Estimates, from a fitted model

Each compound, then its ML-estimated lattice constant c [Å]
BaTe$_5$FeBCu (P4mm), 8.55
SrOPd$_4$ (P6/mmm), 5.04
Sr3ZnSnO6 (R-3c), 12.98
terbium vanadium germanide (TbVGe$_3$) (P6$_3$/mmc), 6.12
Mn5Si0.14P0.86B2 (I4/mcm), 11.30
sodium strontium osmium oxide (NaSr$_2$OsO$_6$) (I4/m), 9.72
Zn4S3Se (P4/nmm), 9.12
NdFePS (P4/nmm), 9.22
SrSiF$_6$ (R$\bar{3}$), 11.96
lutetium manganese gallium germanide (LuMn$_6$Ga$_{1.2}$Ge$_{4.8}$) (P6/mmm), 7.87
Gd0.778Sb0.0088Lu0.2102Dy0.003VO4 (I41/amd), 6.26
Ca$_2$As$_3$Pb$_3$BrO$_{12}$ (P6$_3$/m), 7.09
Sb5FeGe2 (P4/nnc), 8.24
lithium zinc phosphide (Li$_4$ZnP$_2$) (R$\bar{3}$m), 24.93
Ge$_6$Ru$_6$N (P6/mmm), 6.55
NdNi4P2 (P42/mnm), 4.137